crystal	space group	system	theory	remark	defect formation enthalpy at mid-gap EF under the growth conditions most favourable to the defect [eV]
Mg2TiO4	P4122	point defect C_O	an ML model of the study of a defect (r2SCAN, against HSE06's band edges)	further charges may be stable	3.57